Compound & Symmetry & Theory & Predicted electronic band gap [eV] \\
\hline
Hg2CdS3 & Imm2 & ML-HSE06 & 0.87 \\